Compound	Space group	Case	Functional	Remark	Result
Sr3Sn2O7	Cmc2_1, No. 36	La incorporated on the Sr sublattice	an ML model of the study of a defect (r2SCAN, against HSE06's band edges, with one trapped carrier's self-interaction removed)	further charges may be stable	defect formation energy E_f (E_F at midgap, most favorable chemical potentials) -1.11 eV
CdGa4As4Se	R3m, No. 160	Li incorporated on the Cd sublattice, in the growth that favours it most	ML-r2SCAN with HSE06 band edges	further charges may be stable	formation energy (E_F = E_g/2) 0.21 eV
Ag2BeGeS4	I-4, No. 82	antisite Ag on the Ge sublattice, in the growth that favours it most	ML-r2SCAN with HSE06 band edges	further charges may be stable	formation energy (E_F = E_g/2) 1.80 eV
GaAl2N3	Cc, No. 9	interstitial H, in the growth that favours it most	ML-r2SCAN with HSE06 band edges	further charges may be stable	formation energy (E_F = E_g/2) 2.06 eV